Estimated by a model fitted to DFT

The Na–C complex (Na_Zn–C_O) in B4 ZnO was studied in ML-estimated HSE, where its pair binding energy for EF at the CBM (energy cost of separating the pair) equals -0.74 eV.
Within ML-estimated HSE, the Nb–Ge complex (Nb_Si–Ge_Si) in 4H-SiC is found to have a pair binding energy for Ge_Si (q = 0) + Nb_Si (q = -1) ⇌ (Ge_Si–Nb_Si) (q = -1) (energy cost of separating the pair) of -0.05 eV.
Within estimated HSE, the W–C complex (W_Ga–C_O) in monoclinic Ga2O3 is found to have a pair binding energy for EF at the CBM (energy cost of separating the pair) of 1.29 eV.
Within estimated HSE, the O–Zn complex (O_i–Zn_Si) in zincblende SiGe (an ordered alloy) is found to have a pair binding energy for Zn_Si (q = -2) + O_i (q = 0) ⇌ (Zn_Si–O_i) (q = -2) (energy cost of separating the pair) of 0 eV.
The Y–Ga complex (Y_Zn–Ga_Zn) in InGaZnO4 (indium gallium zinc oxide) (P2/m, monoclinic) (an ordered alloy) was studied in ML-predicted HSE, where its pair binding energy for Ga_Zn (q = +1) + Y_Zn (q = +1) ⇌ (Ga_Zn–Y_Zn) (q = +2) (energy cost of separating the pair) equals -0.29 eV.
Within ML-HSE, F on S's site next to interstitial Cl in zinc-blende ZnS (F-43m) is found to have a pair binding energy for EF at the CBM (energy cost of separating the pair) of 0.5 eV.
Within surrogate HSE, the Co–Si complex (Co_i–Si_Sn) in tetragonal rutile SnO2 is found to have a pair binding energy for Si_Sn (q = 0) + Co_i (q = +2) ⇌ (Si_Sn–Co_i) (q = +2) (energy cost of separating the pair) of 0.7 eV.
Ga on La's site next to Ti on La's site in hexagonal La2O3 (P-3m1) was studied in estimated HSE, where its pair binding energy for EF at the CBM (energy cost of separating the pair) equals 0.2 eV.
Within ML-estimated HSE, Li on Mg's site next to interstitial vanadium (V, which isn't a vacancy) in MgO (Fm-3m) is found to have a pair binding energy for EF at the VBM (energy cost of separating the pair) of 1.53 eV.
Within estimated HSE, the C–Te complex (C_i–Te_As) in CuAu-type InGaAs2 (an ordered alloy) is found to have a pair binding energy for neutral defects (energy cost of separating the pair) of 0.21 eV.
The Sc–Ca complex (Sc_Al–Ca_Al) in α-Al2O3 was studied in estimated HSE, where its pair binding energy for EF at midgap (energy cost of separating the pair) equals 0.12 eV.
F on O's site next to Re on Hf's site in HfZrO4 (Pc) (an ordered alloy) was studied in ML-predicted HSE, where its pair binding energy for neutral defects (energy cost of separating the pair) equals 0.89 eV.
Within ML-estimated HSE, the K–Fe complex (K_i–Fe_i) in polar orthorhombic HfO2 (Pca2_1, orthorhombic) is found to have a pair binding energy for Fe_i (q = +1) + K_i (q = +1) ⇌ (Fe_i–K_i) (q = +2) (energy cost of separating the pair) of -0.06 eV.
Within ML-HSE, the Zn–C complex (Zn_Al–C_N) in wurtzite AlN (P6_3mc, hexagonal) is found to have a pair binding energy for C_N (q = +3) + Zn_Al (q = 0) ⇌ (C_N–Zn_Al) (q = +3) (energy cost of separating the pair) of 3.17 eV.
C on Si's site next to Sr on Si's site in α-quartz SiO2 (P3221) was studied in surrogate HSE, where its pair binding energy for C_Si (q = 0) + Sr_Si (q = -2) ⇌ (C_Si–Sr_Si) (q = -2) (energy cost of separating the pair) equals 1.33 eV.
Within estimated HSE, the Pt–O complex (Pt_C–O_C) in C (Fd-3m, cubic) is found to have a pair binding energy for EF at midgap (energy cost of separating the pair) of 4.47 eV.